Machine-learning estimates, not calculations

ML-predicted r2SCAN+rVV10 run on BeSe(110)/CuGaS2(110) junction finished: work of separation W_sep = 1.4 J m-2